Machine-learning estimates, not calculations

estimated r2SCAN+rVV10 predicts that Pmc21 ScAlN2(110) [wurtzite (10-10)] on P42/mnm CoF2(110) has a work of separation of 1.7 J m-2.
estimated r2SCAN+rVV10 gives a cubic Co2MnSi (110)/hexagonal hafnium (0001) stack a work of separation of 4.4 J m-2.
estimated r2SCAN+rVV10 predicts that the nickel (001)/rhombohedral trifluoride-type aluminum fluoride (10−10) interface (remark: this method failed a lab check: a work of adhesion's change between two substrates) has a work of separation of 0.3 J m-2.
estimated r2SCAN+rVV10 predicts that a hexagonal chromium aluminum carbide (10-10)/cubic lithium chloride (100) stack (remark: this method failed a lab check: work of separation) has a work of separation of 0.2 J m-2.
estimated r2SCAN+rVV10 predicts that a tetragonal Mo3B2 (201)/cubic lead selenide (110) stack (remark: this method failed a lab check: work of separation) has a work of separation of 2.2 J m-2.
estimated r2SCAN+rVV10 gives P63/mcm Sc5Si3(0001) on F-43m ZnSe(111)A (remark: this method failed a lab check: work of separation) a work of separation of 2.2 J m-2.
estimated r2SCAN+rVV10 gives a delafossite PtCoO2 (01-12)/orthorhombic Ag2GeS3 (010) stack (remark: this method failed a lab check: work of separation) a work of separation of 1.4 J m-2.
estimated r2SCAN+rVV10 gives an orthorhombic Ag2BaSnS4 (001)/ferroelectric orthorhombic hafnium oxide (100) stack a work of separation of 0.7 J m-2.
estimated r2SCAN+rVV10 predicts that I-42d CuInSe2(110) on I-43m Li3NbO4(110) has a work of separation of 0.6 J m-2.
estimated r2SCAN+rVV10 predicts that a cubic iron rhodium (100)/orthorhombic calcium titanate (001) stack (remark: this method failed a lab check: work of separation) has a work of separation of 2.2 J m-2.
estimated r2SCAN+rVV10 predicts that I4/mmm Sm2O2Te(101) on R-3m MgAl2Se4(0001) has a work of separation of 0.4 J m-2.
estimated r2SCAN+rVV10 gives a cubic yttrium dihydride (111)/hexagonal tungsten mononitride (10-10) stack a work of separation of 2.3 J m-2.
estimated r2SCAN+rVV10 gives a hexagonal terbium (10-11)/rock-salt niobium nitride (100) stack a work of separation of 2.7 J m-2.
estimated r2SCAN+rVV10 predicts that a hexagonal Mo2GaC (0001)/rhombohedral thorium(IV) nitride (0001) stack (remark: this method failed a lab check: work of separation) has a work of separation of 3.2 J m-2.
estimated r2SCAN+rVV10 gives a cubic ScPt3 (100)/tetragonal zinc gallium telluride (100) stack (remark: this method failed a lab check: work of separation) a work of separation of 1.6 J m-2.
estimated r2SCAN+rVV10 gives the nickel (111)/rock salt-type hafnium carbide (001) interface (remark: this method has passed no lab check, and failed one on pairs that react) a work of separation of 3.1 J m-2.
estimated r2SCAN+rVV10 predicts that a tetragonal MnIr (110)/titanium dioxide (110) (P42/mnm) stack (remark: this method failed a lab check: work of separation) has a work of separation of 1.8 J m-2.
estimated r2SCAN+rVV10 gives a tetragonal iron platinum (100)/CrSi2-type tantalum digermanide (10-11) stack a work of separation of 3.8 J m-2.
estimated r2SCAN+rVV10 predicts that a tetragonal MnIr (101)/orthorhombic platinum digermanide (110) stack has a work of separation of 2.7 J m-2.
estimated r2SCAN+rVV10 predicts that a cubic barium sulfide (100)/cubic antiperovskite Na3OCl (110) stack has a work of separation of 0.4 J m-2.
estimated r2SCAN+rVV10 gives a hexagonal yttrium diboride (11-20)/tetragonal AlInP2 (112) [zincblende (110)] stack (remark: this method failed a lab check: work of separation) a work of separation of 2.3 J m-2.
estimated r2SCAN+rVV10 gives the copper (111)/C49-type hafnium disilicide (111) interface (remark: this method has passed no lab check, and failed one on pairs that react) a work of separation of 3 J m-2.
estimated r2SCAN+rVV10 predicts that Fddd TiSi2(010) on Fm-3m LiI(111) (remark: this method failed a lab check: work of separation) has a work of separation of 0.5 J m-2.
estimated r2SCAN+rVV10 predicts that an orthorhombic hafnium monosilicide (110)/monoclinic PbTi3O7 (100) stack (remark: this method failed a lab check: work of separation) has a work of separation of 1.2 J m-2.
estimated r2SCAN+rVV10 gives a cubic carbon (100)/hexagonal zinc sulfide (0001)A [4H polytype] stack a work of separation of 2.6 J m-2.
estimated r2SCAN+rVV10 predicts that a CsCl-type TbMg (100)/B1 lanthanum bismuthide (100) stack has a work of separation of 1.4 J m-2.
estimated r2SCAN+rVV10 gives the zinc (0001)/matlockite-type lanthanum oxybromide (001) interface (remark: this method failed a lab check: a work of adhesion's change between two substrates) a work of separation of 0.3 J m-2.
estimated r2SCAN+rVV10 gives a hexagonal dysprosium (10-10)/B2 PrHg (111) stack a work of separation of 2.2 J m-2.
estimated r2SCAN+rVV10 gives a hexagonal titanium (0001)/hexagonal beryllium (0001) stack a work of separation of 4.1 J m-2.
estimated r2SCAN+rVV10 gives a rhombohedral KDyS2 (10-14)/trigonal tellurium (10-10) stack a work of separation of 0.4 J m-2.
estimated r2SCAN+rVV10 gives a monoclinic cobalt monogermanide (100)/cubic ZrIr3 (100) stack a work of separation of 4 J m-2.
estimated r2SCAN+rVV10 predicts that a cubic BaMoO3 (111)/hexagonal scandium diboride (0001) stack has a work of separation of 5.9 J m-2.